A fitted model's guesses for known or invented materials (not calculations)

[ML-r2SCAN and HSE06] ZnGeNiO6 (C2/c): wavenumber ν̃ of the most intense IR line = 587 1/cm
[ML-r2SCAN meta-GGA] monoclinic Na2Sr4TiSeI2O17 (P21/c, no. 14): wavenumber ν̃ of the most intense IR line = 600 1/cm
[ML-r2SCAN meta-GGA] Ag2BiInS4 (Pmn21): wavenumber ν̃ of the most intense IR line = 245 1/cm
[ML-r2SCAN and HSE06] triclinic KLiPmTaO5 (P-1, no. 2): wavenumber ν̃ of the most intense IR line = 366 1/cm
[ML-r2SCAN meta-GGA] cubic RbBaF3 (Pm-3m, no. 221): wavenumber ν̃ of the most intense IR line = 255 1/cm
[ML-r2SCAN+rVV10 and r2SCAN] BiYS3 (P21/m): wavenumber ν̃ of the most intense IR line = 166 1/cm
[ML-r2SCAN+U and HSE06] triclinic La4SrZr3Te12 (P-1, no. 2): wavenumber ν̃ of the most intense IR line = 137 1/cm
[ML-r2SCAN meta-GGA] rhombohedral Ca2SrB6O12 (R-3c, no. 167): wavenumber ν̃ of the most intense IR line = 1353 1/cm
[ML-r2SCAN meta-GGA] triclinic Sr3Ga3SbTi2O14 (P-1, no. 2): wavenumber ν̃ of the most intense IR line = 527 1/cm
[ML-r2SCAN+rVV10 and r2SCAN] orthorhombic LuBiN2O8 (Pcca, no. 54): wavenumber ν̃ of the most intense IR line = 1388 1/cm
[ML-r2SCAN+U and HSE06] orthorhombic Na2NiInF7 (Pnma, no. 62): wavenumber ν̃ of the most intense IR line = 438 1/cm
[ML-r2SCAN meta-GGA] orthorhombic MnBeSe2 (Pna21, no. 33): wavenumber ν̃ of the most intense IR line = 446 1/cm
[ML-r2SCAN meta-GGA] tetragonal MgP2 (P43212, no. 96): wavenumber ν̃ of the most intense IR line = 306 1/cm
[ML-r2SCAN meta-GGA] monoclinic KEr(SO4)2 (potassium erbium double sulfate) (P21/m, no. 11): wavenumber ν̃ of the most intense IR line = 1093 1/cm
[ML-r2SCAN and PBEsol+U] CoGa2S4 (I-4): wavenumber ν̃ of the most intense IR line = 318 1/cm
[ML-r2SCAN meta-GGA] monoclinic Fe2SBr2 (C2/m, no. 12): wavenumber ν̃ of the most intense IR line = 214 1/cm
[ML-r2SCAN+U and HSE06] triclinic Ba2FeCoAs4O14 (P-1, no. 2): wavenumber ν̃ of the most intense IR line = 795 1/cm
[ML-r2SCAN and PBEsol+U] orthorhombic ordered CdSe0.2S0.8 (Cmc21, no. 36): wavenumber ν̃ of the most intense IR line = 220 1/cm
[ML-r2SCAN meta-GGA] tetragonal Cu2CdSeS4 (I-42m, no. 121): wavenumber ν̃ of the most intense IR line = 277 1/cm
[ML-r2SCAN meta-GGA] orthorhombic Ba3MgSi2 (Ibam, no. 72): wavenumber ν̃ of the most intense IR line = 181 1/cm
[ML-r2SCAN and HSE06] monoclinic Zn2HfO4 (Cc, no. 9): wavenumber ν̃ of the most intense IR line = 326 1/cm
[ML-r2SCAN meta-GGA] K2Cu2GeSe4 (P2/c): wavenumber ν̃ of the most intense IR line = 239 1/cm
[ML-r2SCAN meta-GGA] monoclinic ordered Rb1.5Na0.5IrBr1.5Cl4.5 (C2/c, no. 15): wavenumber ν̃ of the most intense IR line = 290 1/cm
[ML-r2SCAN+U and PBEsol+U] orthorhombic MnScTiO5 (P212121, no. 19): wavenumber ν̃ of the most intense IR line = 438 1/cm